# Values estimated by a neural network for known or invented materials (not calculations)

The (010) surface of Ba2BiV3O11 (space group P21/c) (from the bulk band edges) was studied in ML-r²SCAN, where its E_vac − E_VBM equals 6.87 eV.
Within ML-r2SCAN with HSE06 band edges, the ErZn12/3C-SiC(001) interface (remark: this method failed a lab check; 4f levels left out) is found to have an electron barrier height of 0.48 eV.
Magnesium dissolved at low concentration in manganese (space group Fm-3m) was studied in ML-r²SCAN, where its solution energy E_sol (elemental solute reference) equals 0.35 eV.
Within ML-r²SCAN, the (10-11) surface plane of barium yttrium oxide (Ba3Y4O9) (space group R3) is found to have a γ_surf of 1.07 J m-2.
The point defect K_Ba in barium copper phosphide (BaCu4P10) (space group R3m) (in the growth that favours it most) was studied in ML-r2SCAN with HSE06 band edges (remark: further charges may be stable), where its formation energy (EF = Eg/2) equals 0.37 eV.
amorphous Co0.45Al0.3Hf0.25 alloy was studied in ML-r²SCAN (remark: a learned potential made the glass; the modulus is about 15% above a fully relaxed glass's), where its Young's modulus equals 136 GPa.
Within ML-r²SCAN, intermetallic LiLuPt3Be13 (space group Imm2) is found to have an estimated energy band gap of 0.00 eV.
vanadium(III) oxyfluoride (space group P41212) was studied in ML-r2SCAN+U, where its electron effective mass equals 7.0 m0.
Within ML-HSE, a-Se0.79Te0.21 (remark: a learned potential made the glass) is found to have an estimated Eg (without band tails) of 1.71 eV.
Within ML-r2SCAN on a learned potential's paths, B vacancy hopping in gallium boride (Ga6B) (space group Pm-3m) (path: the easiest) is found to have a migration energy ΔEm of 1.71 eV.
Sr4As2Te (space group Fd-3m) was studied in ML-r2SCAN+rVV10, where its enthalpy of formation equals -1.43 eV per atom.
Within ML-r2SCAN with HSE06 band edges, the Ta3Sn/ZnO(0001) interface (remark: this method failed a lab check) is found to have an electron barrier height of -0.69 eV.